Machine-learning estimates, not calculations

Crystal & Theory & Remark & Result \\
\hline
cubic lithium telluride (110)/cubic SiC$_2$N$_4$(110) interface & surrogate r²SCAN+rVV10 & - & ideal work of separation (W$_{sep}$) 0.74 J/m^2 \\
cerium(111)/lanthanum gallate (120) (orthorhombic perovskite type) & surrogate r²SCAN+rVV10 & this method failed a lab check: a work of adhesion's change between two substrates & separation work 2.47 J/m^2 \\
monoclinic Hf$_2$Te(100)/tetragonal Cu$_2$HgGeS$_4$(110) interface & surrogate r²SCAN+rVV10 & this method failed a lab check: work of separation & ideal work of separation (W$_{sep}$) 1.45 J/m^2 \\
rhombohedral calcium hexafluoroplatinate (01$\bar{1}$2)/L-Mg$_2$NF(101) interface & surrogate r²SCAN+rVV10 & - & ideal work of separation (W$_{sep}$) 1.05 J/m^2 \\
orthorhombic SrSn(001)/fcc rhodium(111) interface & surrogate r²SCAN+rVV10 & - & ideal work of separation (W$_{sep}$) 2.42 J/m^2 \\
trigonal nickel ditelluride (0001)/orthorhombic nickel monosilicide (001) interface & surrogate r²SCAN+rVV10 & - & ideal work of separation (W$_{sep}$) 1.24 J/m^2 \\
magnesium(0001)/TaN-terminated tantalum nitride (10$\bar{1}$1) (tungsten carbide structure) & surrogate r²SCAN+rVV10 & this method has passed no lab check, and failed one on pairs that react & separation work 2.47 J/m^2 \\
cubic niobium-tin(110)/cubic germanium telluride (110) interface & surrogate r²SCAN+rVV10 & this method failed a lab check: work of separation & ideal work of separation (W$_{sep}$) 3.36 J/m^2 \\
body-centered tetragonal indium(110)/trigonal cadmium metaarsenate (10$\bar{1}$0) interface & surrogate r²SCAN+rVV10 & this method failed a lab check: work of separation & ideal work of separation (W$_{sep}$) 1.57 J/m^2 \\
bcc vanadium(110)/orthorhombic indium(I) iodide (010) interface & surrogate r²SCAN+rVV10 & this method failed a lab check: work of separation & ideal work of separation (W$_{sep}$) 1.38 J/m^2 \\
orthorhombic Ru$_2$Si(001)/hexagonal lanthanum(0001) interface & surrogate r²SCAN+rVV10 & - & ideal work of separation (W$_{sep}$) 3.49 J/m^2 \\
NaCl-type thorium monoselenide (100)/cubic YbHg(100) interface & surrogate r²SCAN+rVV10 & - & ideal work of separation (W$_{sep}$) 1.2 J/m^2 \\